Machine-learning estimates, not calculations

rutile SnO2 (P42/mnm), S_O substitution beside Ca in place of one Sn atom | estimated HSE06 | neutral-state association energy: 2.82 eV
diamond (C), S on C's site next to interstitial Mn | estimated HSE06 | binding energy with the Fermi level at the conduction band's bottom: 3.25 eV
SiC (P63mc), lithium migration by the vacancy mechanism, 4H, on Si's site, paired with a vacancy of Si, charge +1 | ML-predicted r2SCAN | activation energy for migration: 4.26 eV
monoclinic HfO2 (P21/c), In_Hf-V_Hf complex | estimated HSE06 (remark: shallow levels aren't counted) | transition level above valence band (-3/-5): 2.44 eV
wurtzite ZnO, Co on interstitial sites in the +3 charge state | ML-estimated HSE06 | hopping barrier for long-range diffusion: 1.25 eV
zinc-blende SiGe (F-43m), single Sb atom replacing Ge and B on the Ge sublattice side by side, an ordered alloy | ML-estimated HSE06 | binding energy for B_Ge(-1) + Sb_Ge(+1) → B_Ge–Sb_Ge(0): 0.32 eV
SiO2 (P3221), hydrogen migration by the interstitial mechanism, α-quartz, charge -1 | surrogate r2SCAN | kinetic barrier to long-range diffusion: 0.83 eV
wurtzite GaN, substitutional Mn on the Ga site with interstitial Cl as its nearest neighbour | surrogate HSE06 | stabilization energy of the pair in Mn_Ga(-1) + Cl_i(0) → Mn_Ga–Cl_i(-1): 1.02 eV